Surrogate-model predictions

Compound; Functional; Remark; Work of separation [J/m²]
MoC(112̄0)/LuRh₂(110); estimated r²SCAN+rVV10; -; 4.11
Ni₂Ge(101)/BaAg₅(101̄0); estimated r²SCAN+rVV10; -; 1.87
ZnIn₂Se₄(100)/LiF(100); estimated r²SCAN+rVV10; -; 0.12
Nb(111)/Hf₂N₂S(0001); estimated r²SCAN+rVV10; this method failed a lab check: work of separation; 2.66
Tm(0001)/Co₂MnSi(111); estimated r²SCAN+rVV10; -; 4.3
KTaO₃(110)–Ta(110) interface; estimated r²SCAN+rVV10; this method failed a lab check: a work of adhesion's change between two substrates; 1.86
Th(100)/AlNbO₄(001); estimated r²SCAN+rVV10; this method failed a lab check: work of separation; 1.28
TiO₂(101) [I4₁/amd]/cubic GeTe(110); estimated r²SCAN+rVV10; -; 0.36